{"formula": "monolayer ZrS3 on 1T-TaSe2", "xc": "ML-r2SCAN+rVV10", "unrelaxed work of adhesion [J/m^2]": 0.3}
{"formula": "Bi(011̄2)/single-layer ZrSe₂", "xc": "ML-r2SCAN+rVV10", "unrelaxed work of adhesion [J/m^2]": 0.4}
{"formula": "monolayer WSi2N4 on Hf(10-10)", "xc": "ML-r2SCAN+rVV10", "unrelaxed work of adhesion [J/m^2]": 0.6}
{"formula": "CuZn(110)/single-layer Sb₂Te₃", "xc": "ML-r2SCAN+rVV10", "unrelaxed work of adhesion [J/m^2]": 0.8}
{"formula": "MoSi₂(110)/single-layer SnO", "xc": "ML-r2SCAN+rVV10", "unrelaxed work of adhesion [J/m^2]": 1.3}
{"formula": "Mg(101̄0)/single-layer MoSe₂", "xc": "ML-r2SCAN+rVV10", "unrelaxed work of adhesion [J/m^2]": 0.5}
{"formula": "ZrSiTe/single-layer BiOI", "xc": "ML-r2SCAN+rVV10", "unrelaxed work of adhesion [J/m^2]": 0.2}
{"formula": "VN(100)/single-layer antimonene", "xc": "ML-r2SCAN+rVV10", "unrelaxed work of adhesion [J/m^2]": 0.6}
{"formula": "Fe(100)/single-layer GeS", "xc": "ML-r2SCAN+rVV10", "unrelaxed work of adhesion [J/m^2]": 3.6}
{"formula": "monolayer SnS2 on Al(100)", "xc": "ML-r2SCAN+rVV10", "unrelaxed work of adhesion [J/m^2]": 7.5}
{"formula": "ZrTe₂/single-layer PtSe₂", "xc": "ML-r2SCAN+rVV10", "unrelaxed work of adhesion [J/m^2]": 0.3}
{"formula": "PtTe/single-layer ZrS₂", "xc": "ML-r2SCAN+rVV10", "unrelaxed work of adhesion [J/m^2]": 0.3}
{"formula": "monolayer α-In2Se3 (octahedral In down) on NbS2", "xc": "ML-r2SCAN+rVV10", "unrelaxed work of adhesion [J/m^2]": 0.3}
{"formula": "monolayer GaSe on Au(100)", "xc": "ML-r2SCAN+rVV10", "unrelaxed work of adhesion [J/m^2]": 0.6}
{"formula": "Ir(100)/single-layer antimonene", "xc": "ML-r2SCAN+rVV10", "unrelaxed work of adhesion [J/m^2]": 2.5}
{"formula": "W(110)/single-layer PtTe₂", "xc": "ML-r2SCAN+rVV10", "unrelaxed work of adhesion [J/m^2]": 2.0}
{"formula": "CoSi₂(110)/single-layer MoS₂", "xc": "ML-r2SCAN+rVV10", "unrelaxed work of adhesion [J/m^2]": 0.7}
{"formula": "monolayer HfS2 on RuAl(110)", "xc": "ML-r2SCAN+rVV10", "unrelaxed work of adhesion [J/m^2]": 1.6}
{"formula": "monolayer ZrNCl on Sn(101)", "xc": "ML-r2SCAN+rVV10", "unrelaxed work of adhesion [J/m^2]": 0.3}
{"formula": "PtTe/single-layer ZrNCl", "xc": "ML-r2SCAN+rVV10", "unrelaxed work of adhesion [J/m^2]": 0.2}
{"formula": "Bi(0001)/single-layer phosphorene", "xc": "ML-r2SCAN+rVV10", "unrelaxed work of adhesion [J/m^2]": 0.4}
{"formula": "PdTe₂/single-layer PtTe₂", "xc": "ML-r2SCAN+rVV10", "unrelaxed work of adhesion [J/m^2]": 0.4}
{"formula": "Pd(111)/single-layer PbI₂", "xc": "ML-r2SCAN+rVV10", "unrelaxed work of adhesion [J/m^2]": 1.1}
{"formula": "ZrN(100)/single-layer BiOBr", "xc": "ML-r2SCAN+rVV10", "unrelaxed work of adhesion [J/m^2]": 0.9}